Estimated by a model fitted to DFT

surrogate r2SCAN+rVV10 gives TiSi₂(010) (Cmcm) on top of cubic NdTe(100) a work of separation per unit area of 1.76 J/m².